1. Bi3Se4 (0001) on a K2Te (110) substrate, lattice match 2: ML-r2SCAN+rVV10 with HSE06 band edges (remark: this method failed a lab check) n-SBH 1.76 eV